These calculated values have been blurred a little, so none is exact

[approximate r2SCAN] zinc-blende aluminum arsenide (F-43m, No. 216), Al-vacancy-assisted migration of Al-site Ge, charge state -2: migration barrier in all three dimensions = 1.99 eV
[approximate r2SCAN] zinc-blende ZnTe (F-43m, No. 216), diffusion of interstitial He, charge state 0: migration barrier in all three dimensions = 0.58 eV
[approximate HSE06] β-silicon nitride (P6_3/m, No. 176), diffusion of interstitial B, charge state -1: migration energy along [0 0 1] = 0.84 eV
[approximate HSE06] Y2O3 (Ia-3), Zr migration by the interstitial mechanism, bixbyite, charge +4 (remark: r2SCAN's barrier changed by -0.51 eV from the smaller supercell to the larger, so it may not be converged in the cell's size; In r2SCAN a form with the displaced host atom further from the guest, or the host further rearranged, lies up to 0.5 eV below the lowest compact form): migration barrier in all three dimensions = 0.96 eV
[approximate HSE06] HfO2 (Pca21), Ni migration by the interstitial mechanism, polar orthorhombic, charge +2, unpaired electrons: 2: migration energy along [0 0 1] = 2.5 eV
[approximate r2SCAN] hcp ruthenium (P6_3/mmc, No. 194), diffusion of interstitial C: migration energy along [0 0 1] = 1.87 eV
[approximate r2SCAN] zinc-blende boron nitride (F-43m, No. 216), B-vacancy-assisted migration of B-site Ti, charge state -2: migration barrier in all three dimensions = 5.16 eV
[approximate HSE06] GeO2 (P3121), F migration by the vacancy mechanism, α-quartz, on O's site, paired with a vacancy of O, charge +3 (remark: The guest and the vacancy have formal charges of one sign, so they may repel, and be kept together only by the definition; In r2SCAN a form with the empty site further from the guest, or the host further rearranged, lies up to 0.2 eV below the lowest compact form): migration energy along [0 0 1] = 2.59 eV